# Predictions of a model fitted to DFT for known or invented materials (not simulated directly)

Calculations on Sc10FeGeP3Se2 in P-4m2, no. 115 with ML-r²SCAN yield an ωp of 1.76 eV. Calculations on CaZn9Al4 in I4/mcm, no. 140 with ML-r²SCAN yield an ωp of 4.34 eV. With ML-r²SCAN, we obtain for Ba6La2ZnSn3Ge4 in Amm2, no. 38 an unscreened plasma frequency ωp from the r²SCAN functional of 1.48 eV. With ML-r²SCAN, we obtain for HfAu6In5 in Cmmm, no. 65 an ωp of 5.08 eV.